ML estimates for known or invented materials (not first-principles results)

According to ML-r2SCAN+rVV10, Al₅La₄Ca₂Sr₄Se₂₀ (space group P-1, no. 2) has a predicted Eg of 0.0 eV.